Estimates, from a fitted model

Table. ML-estimated highest zone-centre phonon frequency [cm^-1].
Sc2CoS4: 375
Ta2AgBiSe6: 241
RbNb(SnO3)3: 889
Tm2S2O: 489
BaCa3SiN4: 879
Hf0.69Zr0.31SiO4: 1029
KCeF5: 518
Dy2Mn2Se7: 236